# Predictions of a model fitted to DFT for known or invented materials (not simulated directly)

With ML-DFT (r2SCAN), we obtain for SrLa2Ga2ZrN6 (Cc) a static permittivity of 24.6.

With ML-DFT (r2SCAN), we obtain for AcAlTe3 (R-3c) a static permittivity of 26.1.

With ML-DFT (r2SCAN), we obtain for SrCaSi2F12 (F23) a static permittivity of 5.56.

With ML-DFT (r2SCAN), we obtain for RbGaH4 (Pnma) a static permittivity of 6.6.

With ML-r²SCAN+U and HSE06, we obtain for YMnGa2O6 (P1) a static permittivity of 15.6.

With ML-r²SCANh, we obtain for Cs4Li2CeMgS7 (P4_2) a static permittivity of 9.5.

Calculations on CaCuScSeS2 (Cmcm) with ML-r²SCAN and r²SCAN+rVV10 yield a static permittivity of 18.6.

With ML-DFT (r2SCAN), we obtain for Sr2MgAlO4F (Fmmm) a static permittivity of 16.0.